Machine-learning estimates, not calculations

α-Al2O3, Y_Al-Co_i complex by ML-predicted HSE06 (remark: shallow levels aren't counted) → transition level above valence band (-1/-2) 8.1 eV
wurtzite AlN, nearest-neighbour configuration of one Fe atom in place of a host Al atom and W at a site normally held by Al by surrogate HSE06 (remark: shallow levels aren't counted) → +1/0 charge-state transition energy above the VBM 3.02 eV
zinc-blende GaAs (F-43m), As on the Ga site paired with a F interstitial by ML-estimated HSE06 (remark: shallow levels aren't counted) → (0/-1) level measured from the valence band maximum 0.99 eV
baddeleyite-type HfO2, substitutional Ni on the Hf sublattice beside As in place of one O atom by estimated HSE06 (remark: shallow levels aren't counted) → E(-1/-3) − E_VBM 3.27 eV
4H-SiC, F_Si substitution next to Ge replacing a Si atom by estimated HSE06 (remark: shallow levels aren't counted) → position of the +2/+1 level above the VBM 0.56 eV
MgO (Fm-3m), As_Mg-O_Mg complex by surrogate HSE06 (remark: shallow levels aren't counted) → E(0/-1) − E_VBM 4.42 eV
α-SnO (P4/nmm), 1NN complex of C on the O sublattice with Si on the O sublattice by ML-predicted HSE06 (remark: shallow levels aren't counted) → +5/+4 charge-state transition energy above the VBM 0.02 eV
zircon (ZrSiO4), first-neighbour pair formed by Ga on the Zr sublattice and Ba substituting for Zr by ML-predicted HSE06 (remark: shallow levels aren't counted) → transition level above valence band (+1/0) 0.32 eV
β-Ga2O3 (C2/m), lithium interstitial beside the gallium vacancy by ML-estimated HSE06 (remark: shallow levels aren't counted) → 0/-1 level, VBM-referenced 1.33 eV
rhombohedral perovskite LaAlO3, Nb on Al's site next to Ta on La's site by estimated HSE06 (remark: shallow levels aren't counted) → +3/+2 level, VBM-referenced 3.63 eV
wurtzite ZnO, Al atom occupying a Zn site next to Ga substituting for O by ML-estimated HSE06 (remark: shallow levels aren't counted) → +2/0 level, VBM-referenced 1.16 eV
quartz-type GeO2, Mg_Ge-Zr_Ge complex by ML-HSE06 (remark: shallow levels aren't counted) → +1/0 ionization level above the VBM 0.83 eV
silicon, Zn on the Si sublattice with the Mn_i defect as its nearest neighbour by ML-predicted HSE06 (remark: shallow levels aren't counted) → 0/-1 charge-state transition energy above the VBM 1.13 eV
tetragonal rutile SnO2, Zn-on-Sn substitution adjacent to interstitial F by estimated HSE06 (remark: shallow levels aren't counted) → thermodynamic charge transition level (-2/-3) from the valence band 2.23 eV
h-BN, C-on-N substitution with a single Li interstitial as its nearest neighbour by estimated HSE06 (remark: shallow levels aren't counted) → E(+1/0) − E_VBM 0.85 eV
InGaZnO4 (P2/m), Ta occupying one Zn site adjacent to the Ta_Ga substitutional defect, an ordered alloy by ML-predicted HSE06 (remark: shallow levels aren't counted) → ε(+5/+4) referenced to the valence band edge 2.02 eV
zinc-blende InP (F-43m), complex of substitutional Ga on the P sublattice and Sr in place of one In atom by surrogate HSE06 (remark: shallow levels aren't counted) → E(+3/+1) − E_VBM 0.37 eV
zinc-blende GaSb (F-43m), one W atom in place of a host Ga atom in the first coordination shell of Mo at a site normally held by Ga by surrogate HSE06 (remark: shallow levels aren't counted) → ε(+1/0) − E_V 0.31 eV
monoclinic ZrO2 (P21/c), nearest-neighbor pair of a Zn atom occupying a Zr site and C replacing an O atom by ML-predicted HSE06 (remark: shallow levels aren't counted) → energy of the 0/-4 transition above the valence band top 3.69 eV
hexagonal La2O3 (P-3m1), single Fe atom replacing La with the Mn_La substitutional defect as its nearest neighbour by surrogate HSE06 (remark: shallow levels aren't counted) → ε(-4/-5) referenced to the valence band edge 4.99 eV
hafnon, HfSiO4, complex of C at an O site and a Cu atom at an interstitial site by estimated HSE06 (remark: shallow levels aren't counted) → E(+8/+7) − E_VBM 0.82 eV
CuAu-I ordered InGaAs2 (P-4m2), Al_Ga-K_In pair, an ordered alloy by surrogate HSE06 (remark: shallow levels aren't counted) → -1/-2 thermodynamic level (from VBM) 0.36 eV
α-CaF2, As on Ca's site next to N on F's site by surrogate HSE06 (remark: shallow levels aren't counted) → transition level above valence band (+1/0) 3.49 eV
2H-MoS2, B on Mo's site next to Sn on Mo's site by estimated HSE06 (remark: shallow levels aren't counted) → -2/-3 level, VBM-referenced 1.1 eV